{"formula": "cubic silver chloride (100) deposited on cubic zinc selenide (110)", "xc": "ML-r2SCAN+rVV10 with HSE06 band edges", "barrier height for holes going from AgCl to ZnSe [eV]": -0.69}
{"formula": "rhombohedral germanium telluride (112̄0) deposited on hexagonal SrCuAs(101̄0)", "xc": "ML-r2SCAN+rVV10 with HSE06 band edges", "barrier height for holes going from GeTe to SrCuAs [eV]": -0.45}
{"formula": "cubic SiC₂N₄(100) deposited on MoSi2-type OsAl₂(001)", "xc": "ML-r2SCAN+rVV10 with HSE06 band edges", "barrier height for holes going from SiC₂N₄ to OsAl₂ [eV]": -2.52}
{"formula": "cubic zinc ferrite (110) deposited on rutile-type cobalt(II) fluoride (100)", "xc": "ML-r2SCAN+rVV10 with HSE06 band edges", "barrier height for holes going from ZnFe₂O₄ to CoF₂ [eV]": 0.58}
{"formula": "Fm-3m HgF2(100) on Pnma SnS(100)", "xc": "ML-r2SCAN+rVV10 with HSE06 band edges", "barrier height for holes going from HgF₂ to SnS [eV]": -2.15}
{"formula": "tetragonal InGaSb₂(100) [zincblende (110)] deposited on cubic silicon(100)", "xc": "ML-r2SCAN+rVV10 with HSE06 band edges", "barrier height for holes going from InGaSb₂ to Si [eV]": 0.34}
{"formula": "Fm-3m AgBr(111) on R-3m RbTmS2(0001), fit 3", "xc": "ML-r2SCAN+rVV10 with HSE06 band edges", "remark": "4f levels left out", "barrier height for holes going from AgBr to RbTmS₂ [eV]": -1.23}
{"formula": "rhombohedral Sb₂Te₂Se(0001) deposited on trigonal InSiTe₃(0001)", "xc": "ML-r2SCAN+rVV10 with HSE06 band edges", "barrier height for holes going from Sb₂Te₂Se to InSiTe₃ [eV]": 0.61}
{"formula": "M-GdNbO₄(110) deposited on orthorhombic CsS(011)", "xc": "ML-r2SCAN+rVV10 with HSE06 band edges", "remark": "4f levels left out", "barrier height for holes going from GdNbO₄ to CsS [eV]": -1.89}
{"formula": "Fm-3m SrF2(110) on Fdd2 Sr3As4(010)", "xc": "ML-r2SCAN+rVV10 with HSE06 band edges", "barrier height for holes going from SrF₂ to Sr₃As₄ [eV]": -6.10}
{"formula": "hexagonal copper aluminum oxide (101̄0) deposited on cubic silicon(110), lattice match 3", "xc": "ML-r2SCAN+rVV10 with HSE06 band edges", "barrier height for holes going from CuAlO₂ to Si [eV]": -1.31}
{"formula": "Pmn21 Ag3PS4(010) on P42/mnm SnO2(100)", "xc": "ML-r2SCAN+rVV10 with HSE06 band edges", "barrier height for holes going from Ag₃PS₄ to SnO₂ [eV]": 2.54}
{"formula": "hexagonal tungsten diselenide (0001) deposited on trigonal neodymium oxyselenide (011̄1)", "xc": "ML-r2SCAN+rVV10 with HSE06 band edges", "remark": "4f levels left out", "barrier height for holes going from WSe₂ to Nd₂O₂Se [eV]": 0.12}
{"formula": "cubic ruthenium diselenide (100) deposited on cubic cadmium telluride (110)", "xc": "ML-r2SCAN+rVV10 with HSE06 band edges", "barrier height for holes going from RuSe₂ to CdTe [eV]": -0.27}
{"formula": "hafnium oxide (010) [Pbca] deposited on tetragonal tin dioxide (101)", "xc": "ML-r2SCAN+rVV10 with HSE06 band edges", "barrier height for holes going from HfO₂ to SnO₂ [eV]": -0.38}
{"formula": "monoclinic yttrium disilicate (110) deposited on tetragonal krypton difluoride (101)", "xc": "ML-r2SCAN+rVV10 with HSE06 band edges", "barrier height for holes going from Y₂Si₂O₇ to KrF₂ [eV]": 1.26}
{"formula": "Fm-3m Mg2Ge(110) on F-43m GaAs(110)", "xc": "ML-r2SCAN+rVV10 with HSE06 band edges", "barrier height for holes going from Mg₂Ge to GaAs [eV]": 0.42}
{"formula": "cubic titanium cobalt antimonide (100) deposited on cubic SiC₂N₄(111)", "xc": "ML-r2SCAN+rVV10 with HSE06 band edges", "barrier height for holes going from TiCoSb to SiC₂N₄ [eV]": 2.07}
{"formula": "rhombohedral thallium bismuth sulfide (011̄2) deposited on YPdSb(110) [F4̄3m]", "xc": "ML-r2SCAN+rVV10 with HSE06 band edges", "barrier height for holes going from TlBiS₂ to YPdSb [eV]": -0.97}
{"formula": "I-42d MgSiAs2(110) on Pmc21 ScAlN2(110) [wurtzite (10-10)], fit 3", "xc": "ML-r2SCAN+rVV10 with HSE06 band edges", "barrier height for holes going from MgSiAs₂ to ScAlN₂ [eV]": 1.68}
{"formula": "orthorhombic ZrGeTe₄(010) deposited on hexagonal cadmium sulfide (112̄0)", "xc": "ML-r2SCAN+rVV10 with HSE06 band edges", "barrier height for holes going from ZrGeTe₄ to CdS [eV]": 1.52}
{"formula": "P63mc BeO(10-10) on Ima2 Ba2In2O5(100)", "xc": "ML-r2SCAN+rVV10 with HSE06 band edges", "barrier height for holes going from BeO to Ba₂In₂O₅ [eV]": -2.91}
{"formula": "monoclinic Y₂MoO₆(100) deposited on t-HfO₂(101)", "xc": "ML-r2SCAN+rVV10 with HSE06 band edges", "barrier height for holes going from Y₂MoO₆ to HfO₂ [eV]": 0.68}
{"formula": "cubic potassium magnesium fluoride (110) deposited on tetragonal digallium pentatelluride (101), lattice match 2", "xc": "ML-r2SCAN+rVV10 with HSE06 band edges", "barrier height for holes going from KMgF₃ to Ga₂Te₅ [eV]": -5.58}
{"formula": "cubic zinc sulfide (110) deposited on cubic germanium(100), lattice match 4", "xc": "ML-r2SCAN+rVV10 with HSE06 band edges", "barrier height for holes going from ZnS to Ge [eV]": -2.02}
{"formula": "P21/c Bi2O3(10-1) on F-43m InP(110)", "xc": "ML-r2SCAN+rVV10 with HSE06 band edges", "barrier height for holes going from Bi₂O₃ to InP [eV]": -0.94}
{"formula": "cubic cesium fluoride (100) deposited on monoclinic zirconia(111̄)", "xc": "ML-r2SCAN+rVV10 with HSE06 band edges", "barrier height for holes going from CsF to ZrO₂ [eV]": -1.26}
{"formula": "monoclinic Cu₂SiS₃(010) deposited on hexagonal gallium nitride (112̄0)", "xc": "ML-r2SCAN+rVV10 with HSE06 band edges", "barrier height for holes going from Cu₂SiS₃ to GaN [eV]": 1.39}
{"formula": "tetragonal MgAs₄(101) deposited on tetragonal copper indium sulfide (101)", "xc": "ML-r2SCAN+rVV10 with HSE06 band edges", "barrier height for holes going from MgAs₄ to CuInS₂ [eV]": 0.30}
{"formula": "P-3m1 Nd2O3(0001) on I41/amd YVO4(100)", "xc": "ML-r2SCAN+rVV10 with HSE06 band edges", "remark": "4f levels left out", "barrier height for holes going from Nd₂O₃ to YVO₄ [eV]": 1.22}
{"formula": "cubic hafnium oxide (111) deposited on rhombohedral Bi₂Te₂S(0001)", "xc": "ML-r2SCAN+rVV10 with HSE06 band edges", "barrier height for holes going from HfO₂ to Bi₂Te₂S [eV]": -2.36}
{"formula": "tetragonal potassium tetrachloropalladate(II) (111) deposited on cubic cobalt chromite (100)", "xc": "ML-r2SCAN+rVV10 with HSE06 band edges", "barrier height for holes going from K₂PdCl₄ to CoCr₂O₄ [eV]": -0.89}